# Output of a DFT surrogate for real and hypothetical materials (not calculations)

Formula & Space group & System & Functional & Remark & Result \\
\hline
Al2SnBr8 & C2/m & (010) surface, from the bulk band edges & ML-r²SCAN+rVV10 & - & ionization potential (IP) 6.89 eV \\
crystalline HfAlC2 on amorphous HfSiO4 & - & - & ML-DFT-r2SCAN & a learned potential made the glass & unrelaxed work of separation 2.29 J/m² \\
monoclinic Ba₄Sr₂C₉ & No. 12 & temperature: 300 & ML-DFT-r2SCAN & - & direction-averaged phonon thermal conductivity of the isotopically pure crystal at 300 K from the Boltzmann transport equation with r2SCAN 2.21 W/(m·K) \\
monolayer GaTe on RuO2(110) & - & - & ML-r²SCAN+rVV10 & - & unrelaxed work of separation W_sep 0.40 J/m² \\
tetragonal CeTiGe₃(1 0 0) slab & No. 107 & - & ML-DFT-r2SCAN & - & E_vac − EF 3.94 eV \\
Bi₀.₅Y₀.₅ScO₃/CaTi₀.₇₅Zr₀.₂₅O₃ interface on a (001) KTa₀.₂₅Nb₀.₇₅O₃ substrate & - & - & an ML model of a dielectric-dependent hybrid+SOC & this method failed a lab check & hole barrier from Y₀.₅Bi₀.₅ScO₃ into CaZr₀.₂₅Ti₀.₇₅O₃ 0.99 eV \\
Ca in the Al matrix (T = 500 K) & - & - & ML-DFT-r2SCAN & - & Gibbs energy of GB segregation -1.11 eV \\
orthorhombic Sm₂GaIr₂(1 0 1) slab & No. 71 & - & ML-DFT-r2SCAN & - & E_surf 1.32 J/m² \\
a-As₁₂Sb₉Te₅₇Se₂₂ (at.%) & - & - & an ML model of a learned potential & - & density 5.45 g/cm3 \\
triclinic C₂₀H₆F₁₀N₂(0 0 1) slab & No. 2 & - & ML-r²SCAN+rVV10 & - & E_surf 0.11 J/m² \\
Ge in the W matrix (T = 500 K) & - & - & ML-DFT-r2SCAN & - & Gibbs energy of GB segregation -1.52 eV \\
orthorhombic La₂Sc₃Al₄(1 0 0) slab & No. 39 & - & ML-r²SCAN+rVV10 & - & E_vac − EF 3.01 eV \\
hexagonal copper & No. 194 & dilute Mo impurity & ML-DFT-r2SCAN & - & solution enthalpy referenced to the pure solute element 1.99 eV \\
Pt3Ca on amorphous ZrO2 with 4.5 O/nm² between them & - & - & ML-DFT-r2SCAN & a learned potential made the glass; this method failed a lab check & effective gate work function φm,eff 4.82 eV \\
BaAgSb(101̄0) deposited on CaCrO₄(110) & - & - & ML-r²SCAN+rVV10 with HSE06 band edges & - & hole barrier from BaAgSb into CaCrO₄ 3.73 eV \\
cubic ScMoFe₄(1 0 0) slab & No. 216 & - & ML-DFT-r2SCAN & - & E_vac − EF 3.86 eV \\
a-(Al₂O₃)₀.₃₆₆(In₂O₃)₀.₂₆(SnO₂)₀.₃₇₄ & - & - & ML-DFT-r2SCAN & a learned potential made the glass & DC dielectric constant 12.5 \\
amorphous Sb64Mg36 oxide & - & - & ML-r²SCAN+rVV10 & a learned potential made the glass & modulus of elasticity 103 GPa \\
PbS(100) on top of Sr₃BiN(110) & - & - & ML-r²SCAN+rVV10 & this method failed a lab check & W_sep 0.72 J/m² \\
orthorhombic strontium thiogallate & No. 40 & (Sr_Ga + Ga_Sr) defect complex, charge: 0 & ML-r²SCAN+rVV10 & - & formation energy of a close antisite pair 3.28 eV \\
HgNiF6 & R-3m & Nd on Hg's site & ML-DFT-HSE06 & further charges may be stable; 4f levels left out & (0/+) donor level above the valence band 2.06 eV \\
MgHgS2 & I-42d & - & ML-DD-RSH-CAM with spin-orbit coupling & - & predicted E_gap 2.88 eV \\
face-centered cubic rhodium metal & - & dilute As impurity & ML-DFT-r2SCAN & - & solution enthalpy referenced to the pure solute element -0.21 eV \\
orthorhombic iron diselenide(3 1 1) slab & No. 64 & - & ML-r²SCAN+rVV10 & - & E_vac − EF 5.30 eV \\
KNbO₃/Pb₀.₅Ba₀.₅TiO₃ interface on a (001) SrZrO₃ substrate & - & - & an ML model of a dielectric-dependent hybrid+SOC & this method failed a lab check & hole barrier from KNbO₃ into Ba₀.₅Pb₀.₅TiO₃ -0.34 eV \\
HfO₂ with a crystalline In₃HfC₄ overlayer, interfacial oxygen 2 nm⁻² & - & - & ML-DFT-r2SCAN & a learned potential made the glass; this method failed a lab check & effective gate work function φm,eff 3.92 eV \\
MgCdTe2 & P-4m2 & Te on Cd's site, in the growth that favours it most & ML-r²SCAN with HSE06 band edges & further charges may be stable & ΔHf (EF = E_VBM + Eg/2) 1.62 eV \\
orthorhombic Ga₂BiSb₃Pd₃S₈ & No. 35 & - & ML-HSE06+SOC & - & hole effective mass mh* 0.80 mₑ \\
a-Al₀.₆₁B₀.₁₇Si₀.₁₃Hf₀.₀₉O₁.₁₃N₀.₃₂ & - & - & ML-DFT-r2SCAN & a learned potential made the glass & DC dielectric constant 8.7 \\
Ti3AgPd2Al3 & Cmcm & (312) surface & ML-DFT-r2SCAN & - & E_vac − EF 4.27 eV \\
orthorhombic yttrium trifluoride & No. 62 & O at the F position & ML-DD-RSH-CAM & further charges may be stable & (-/0) acceptor level above the valence band 6.51 eV \\
La6Ga2As & C2/m & - & ML-DFT-r2SCAN & - & unscreened plasma frequency 2.07 eV \\